Neither calculated nor measured, every value below is a machine-learned model's estimate of what the named method would find. Some random noise has been added.

In the estimated DFT (r2SCAN) description of one Sc atom in an interstitial position at the buried interface of TaGe2-covered Ge(110) (remark: an idealized interface), the segregation energy (best interface site versus semiconductor bulk, negative values favour pile-up) is -3.0 eV.
Checked the estimated DFT (r2SCAN) relaxed work of separation (impurity left on the energetically preferred surface) for the Nb(110)/Ta2C(01-11) boundary decorated with 0.75 ML of B (remark: not checked against measurements) and got 4.7 J m-2.
At the estimated DFT (r2SCAN) level, the minimum segregation energy (interface minus semiconductor interior, at the most favourable site) for an extra Cl atom between lattice sites at the buried interface of PdSn3 (relaxed from COD 1536193)-covered Si(001) (remark: an idealized interface) is about -3.4 eV.
If estimated hybrid DFT (HSE06) is used for a complex of the O vacancy and a substitutional Bi impurity at the Zr site in monoclinic ZrO2 (P2_1/c), the resulting binding energy (positive if they attract) (between neutral defects) is 2.15 eV.
The table lists the estimated hybrid DFT (HSE06) total association energy (energy released when the vacancy and all dopants come together, all species neutral) for the vacancy-centred N3MgV cluster in diamond-cubic germanium as 5.9 eV.
Here the segregation energy per atom (most stable interface position minus a position inside the semiconductor) for the Ti interstitial where Ca meets Si(110) (remark: an idealized interface) is given by estimated DFT (r2SCAN) as -0.9 eV.
At the estimated DFT (r2SCAN) level, the relaxed work of separation (cost per unit area of detaching the film, with the impurity on the more favourable face) for Cu(111) bonded to HfSiO4(101) with 8.0e14 atoms/cm² of S in between (remark: not checked against measurements) is 0.5 J m-2.
Here the binding energy of the complex (neutral defects, energy cost of separating the pair) for a complex of Zr substituting for In and Au substituting for In in CuAu-I ordered In0.5Ga0.5As (atomically ordered alloy) is given by estimated hybrid DFT (HSE06) as about 1.29 eV.
Entry for an extra Nb atom between lattice sites sitting between the amorphous Mg0.8Al0.2O1.1 film and the Si(001) surface (remark: an idealized interface; a learned potential made the glass): estimated DFT (r2SCAN) bulk-to-interface transfer energy (dopant energy at the best interface site minus that in the semiconductor) = about 1.2 eV.
What does estimated r2SCAN+rVV10 give for the relaxed separation energy per unit area of the Ni(001)-on-baddeleyite-type HfO2(-111) interface carrying O at 1/3 monolayer coverage (remark: this method failed a lab check: a work of adhesion's change between two substrates)? 1.3 J m-2.
